Estimates, from a fitted model

For each compound: ML-estimated enthalpy of formation ΔH_f [eV/atom]; ML-estimated room-temperature thermal conductivity [W/(m K)]; ML-estimated bulk modulus [GPa]; ML-estimated Debye characteristic temperature [K]
lutetium oxyfluoride (LuOF) | -4.2 5.7 150 380
Cu3 O5 | -0.45 14.2 120 462
tin ditelluride (SnTe$_{2}$) | -0.21 1.66 29 153
Fe7 Ge3 O15 (space group Cmc2$_{1}$) | -1.7 5.4 160 516
ordered K$_{0.5}$Na$_{1.5}$Te$_{0.5}$Se$_{0.5}$ | -1.2 1.64 21 223
copper ruthenium fluoride (CuRuF$_{6}$) | -1.9 2.77 25 275
hafnium scandium tantalum selenide (HfScTaSe$_{6}$) | -1.3 2.43 38 203
CrO4 | -1.1 3.58 14 228
CsErO2 | -3.0 2.08 90 300
intermetallic AuNi$_{2}$ | 0.02 65 180 290
Br1 K3 O1 | -1.6 1.40 22 243
lithium rubidium telluride (LiRbTe) (space group Pnma) | -1.2 1.20 19 182
Br1 H2 O3 Pb1 Tb1 | -2.0 1.20 47 229
Li₆DyN₃ | -0.76 3.47 73 580
Cs3Li4Ru2I3F18 | -2.3 0.81 22 193
intermetallic Mo$_{5}$Ga$_{3}$ | -0.14 14.5 220 435